Estimates, from a fitted model

Columns: ML-estimated H_V [HV]; ML-estimated room-temperature thermal conductivity [W/m·K]; ML-estimated mean atomic volume [Å³]
B4CoY 2105, 22.1, 9.6
Gd0.8W0.2C 965, 7.3, 15.2
Ir0.9Ru0.1 253, 107, 14.1
CuSi2 875, 30.1, 15.5
HfCuIn 472, 19.0, 18.4
hexagonal In2Sc [No. 191] 212, 21.0, 23
CdGeLi14N10Nb2 643, 3.22, 10.3
GdCo3B 860, 14.4, 12.6
tetragonal Mo3Si2 [No. 127] 1197, 16.9, 14.1
Ce5Ni2In4 328, 1.11, 26
AsFe4 497, 9.6, 12.5
PtSTm 458, 10.9, 19.0
Fe2Ge7Sr3 494, 1.56, 21
Gd2H2NaNbO5 579, 1.87, 12.3
B4Ru3 1744, 110, 9.4
Rh7Si3 840, 11.5, 13.2
GeMoSi 957, 17.6, 14.3
BaY0.66Gd0.34Mn2O5 838, 2.44, 13.1
P0.95Te0.05 360, 5.6, 22
AgPrS3Sn 175, 0.61, 23
Ge4Ti2Tm 572, 11.2, 17.5
CdCu2GeSe1.18S2.82 300, 1.70, 21
Al4IrNiRu2 850, 54, 13.2
GeI 79, 1.10, 33